Machine-learning estimates, not calculations

1. P63/mmc Ru(10-10) on P4/nmm BaHCl(001): ML-estimated r2SCAN+rVV10 (remark: this method failed a lab check: work of separation) work of separation 1.1 J/m²
2. orthorhombic CaAg(010)/rock-salt LaBi(100) stack: ML-estimated r2SCAN+rVV10 work of separation 0.9 J/m²
3. tetragonal WSi$_2$(001)/cubic HoTe(100) stack: ML-estimated r2SCAN+rVV10 work of separation 1.78 J/m²
4. rhombohedral Sr$_2$NI(0001)/orthorhombic CaSO$_4$(001) stack: ML-estimated r2SCAN+rVV10 work of separation 0.19 J/m²